Estimated by a model fitted to DFT

At the ML-estimated r2SCAN+rVV10 level, rutile RuO$_{2}$(100) on top of hexagonal AgCoO$_{2}$(0001) (remark: this method failed a lab check: work of separation) shows a separation work of 1.36 J m-2. At the ML-estimated r2SCAN+rVV10 level, hexagonal VB$_{2}$(10-12) on top of hexagonal Hf(10-10) shows a separation work of 5.23 J m-2. According to ML-estimated r2SCAN+rVV10, α-SrTa$_{2}$O$_{6}$(001) on top of pyrochlore La$_{2}$Zr$_{2}$O$_{7}$(110) has a separation work of 1.39 J m-2. At the ML-estimated r2SCAN+rVV10 level, TaN(11-20) (P-6m2) on top of orthorhombic CsS(010) (remark: this method failed a lab check: work of separation) shows a separation work of 1.32 J m-2. At the ML-estimated r2SCAN+rVV10 level, Pm-3m TlCl(100) on Cmcm La3TaO7(100) shows a separation work of 1.14 J m-2. At the ML-estimated r2SCAN+rVV10 level, Fm-3m Pd(111) on P4/mbm Mo3B2(110) shows a separation work of 5.12 J m-2. According to ML-estimated r2SCAN+rVV10, cubic VN(100) on top of cubic SrTiO$_{3}$(100) (remark: this method failed a lab check: work of separation) has a separation work of 2.33 J m-2. At the ML-estimated r2SCAN+rVV10 level, Fm-3m CaO(100) on P-3m1 Rb2PtC2(10-10) shows a separation work of 0.21 J m-2. At the ML-estimated r2SCAN+rVV10 level, orthorhombic CsPbBr$_{3}$(010) on top of tetragonal Ba$_{2}$ZnN$_{2}$(001) shows a separation work of 0.98 J m-2. According to ML-estimated r2SCAN+rVV10, P63/mmc C(0001) on Pbam Y4C5(010) has a separation work of 0.91 J m-2. According to ML-estimated r2SCAN+rVV10, cubic TiRu(100) on top of α-V$_{3}$S(100) has a separation work of 4.47 J m-2. According to ML-estimated r2SCAN+rVV10, a film of Cu$_{3}$Au(111) on SrF$_{2}$(111) (remark: this method failed a lab check: a work of adhesion's change between two substrates) has an ideal work of separation (W$_{sep}$) of 0.48 J m-2. At the ML-estimated r2SCAN+rVV10 level, P63mc CdS(10-10) on R-3m KHoS2(0001) shows a separation work of 0.4 J m-2. At the ML-estimated r2SCAN+rVV10 level, bcc Li(110) on top of hexagonal ZnS(10-10) (remark: this method failed a lab check: work of separation) shows a separation work of 1.32 J m-2. According to ML-estimated r2SCAN+rVV10, cubic SrMnO$_{3}$(100) on top of cubic NaCl(100) has a separation work of 1.06 J m-2. According to ML-estimated r2SCAN+rVV10, orthorhombic IrGe(001) on top of L12 NbRh$_{3}$(100) has a separation work of 4.04 J m-2. According to ML-estimated r2SCAN+rVV10, α-MoGe$_{2}$(001) on top of hexagonal Nb$_{3}$Te$_{4}$(10-10) has a separation work of 1.64 J m-2. At the ML-estimated r2SCAN+rVV10 level, P21/c Ca3WO6(001) on F-43m ScPdSb(100) shows a separation work of 1.23 J m-2. According to ML-estimated r2SCAN+rVV10, P63/mmc Ti2GaN(10-11) on P42/mnm TaO2(110) has a separation work of 1.87 J m-2. At the ML-estimated r2SCAN+rVV10 level, tetragonal SnO$_{2}$(101) on top of TiO$_{2}$(101) (P4$_{2}$/mnm) shows a separation work of 3.22 J m-2. At the ML-estimated r2SCAN+rVV10 level, Pm-3m ZrIr3(100) on Imma MgB7(010) (remark: this method failed a lab check: work of separation) shows a separation work of 3.48 J m-2. At the ML-estimated r2SCAN+rVV10 level, a film of Pt$_{3}$Sn(111) on TiAl-terminated Ti$_{3}$AlN(001) (remark: this method has passed no lab check, and failed one on pairs that react) shows an ideal work of separation (W$_{sep}$) of 3.73 J m-2. At the ML-estimated r2SCAN+rVV10 level, defect chalcopyrite ZnIn$_{2}$Se$_{4}$(100) on top of orthorhombic Sr$_{2}$Nb$_{2}$O$_{7}$(010) shows a separation work of 0.21 J m-2. At the ML-estimated r2SCAN+rVV10 level, pyrochlore Ca$_{2}$Ta$_{2}$O$_{7}$(100) on top of cubic SrO(100) shows a separation work of 1.15 J m-2. According to ML-estimated r2SCAN+rVV10, a film of Ti(0001) on Ta$_{2}$C(0001) (remark: this method has passed no lab check, and failed one on pairs that react) has an ideal work of separation (W$_{sep}$) of 5.1 J m-2. According to ML-estimated r2SCAN+rVV10, NaTl-type LiGa(111) on top of cubic AcH$_{2}$(111) has a separation work of 1.22 J m-2. According to ML-estimated r2SCAN+rVV10, hexagonal La(0001) on top of tetragonal Hf$_{5}$Te$_{4}$(110) has a separation work of 1.59 J m-2. At the ML-estimated r2SCAN+rVV10 level, Nb(110) on Si-ended V3Si(111) (A15 structure) (remark: this method has passed no lab check, and failed one on pairs that react) shows an ideal work of separation (W$_{sep}$) of 4.38 J m-2. At the ML-estimated r2SCAN+rVV10 level, hexagonal Ru(10-10) on top of L21 Co$_{2}$FeAl(100) shows a separation work of 4.96 J m-2. At the ML-estimated r2SCAN+rVV10 level, P-6m2 WC(11-20) on R-3m RbLaSe2(0001) (remark: this method failed a lab check: work of separation) shows a separation work of 0.32 J m-2. According to ML-estimated r2SCAN+rVV10, P63/mmc CuS(0001) on Fm-3m Rh(100) has a separation work of 2.92 J m-2. According to ML-estimated r2SCAN+rVV10, tetragonal LaOF(101) on top of rhombohedral RbTbS$_{2}$(0001) has a separation work of 0.26 J m-2.